Na5La4Si4O16F (I-4), at 300 K by ML-DFT-r2SCAN → median speed (heat carriers) 2.49 km/s
CaMgPdGa2 (No. 44) by ML-DFT-r2SCAN → resistivity times mean free path along worst axis 13.0 ×10⁻¹⁶ Ω m²
YSc4Si8Os6 (Pm) by ML-DFT-r2SCAN → states at Fermi level 0.332 per eV per atom
Cr2SeTeI2 (No. 11) by ML-r2SCAN+rVV10 → net magnetic moment 0.960 μB per atom
amorphous B62Mg21Si17 oxide by ML-r2SCAN+rVV10 (remark: a learned potential made the glass) → mean coordination of the cations 3.62
LaNi3 (R-3m) by ML-DFT-r2SCAN → width of hyperbolic range 0.000 eV
Fr2MgH3 (C2/c) by ML-r2SCAN shifted to the HSE06 gap → estimated onset above band gap 0.203 eV
Cu5Ga2Al2 (No. 12) by ML-DFT-r2SCAN → highest plasma frequency 7.09 eV
CaZrAsP (No. 160) by ML-DFT-r2SCAN → least unscreened plasma energy over polarisations 1.77 eV
TiCr3Ni12 (No. 123) by ML-DFT-r2SCAN → spin polarisation of current 20 %
TiNiRuRh (No. 47) by ML-DFT-r2SCAN → width of hyperbolic range 0.000 eV
InBiTeO6 (No. 31), evaluated at temperature T = 300 K by ML-DFT-r2SCAN → median lifetime (heat carriers) 9.6 ps
Be13Si3B6C2 (No. 115) by ML-r2SCANh → estimated band gap with spin-orbit coupling 0.98 eV
YHfAl4Au4 (No. 166) by ML-DFT-r2SCAN → interband ε2 (3 eV) 14.4
NiBiPdSe3 (No. 164) by ML-DFT-r2SCAN → size of the spin polarisation at Fermi level 2.4 %
C10H15N3OS (No. 2) by ML-r2SCAN+rVV10 → Poisson ratio 0.302
Hf2NiPt5 (No. 55) by ML-DFT-r2SCAN → sunlight absorbed by an opaque piece 44.4 %
AgF4 (No. 43) by ML-DFT-r2SCAN → electron density of states mass 6.5 m_e
Sr2Si (No. 62), (110)-oriented surface by ML-DFT-r2SCAN → estimated gap at face 0.28 eV
SrPd2Si2 (I4/mmm) by ML-DFT-r2SCAN → lowest plasma frequency 5.10 eV
AlIn8Ga3O18 (No. 198) by ML-r2SCAN shifted to the HSE06 gap → refractive index at long wavelengths 1.95
VRh2Cu8 (No. 12) by ML-DFT-r2SCAN → absorption of a small sphere in water (700 to 1350 nm) 3.09 μm²/μm³
Li5NbO4 (No. 2) by ML-DFT-r2SCAN → elastic constant (C13) 50 GPa
Y3CdPt2Au3 (P-62m) by ML-DFT-r2SCAN → absorption of a small sphere in water (700 to 1350 nm) 5.70 μm²/μm³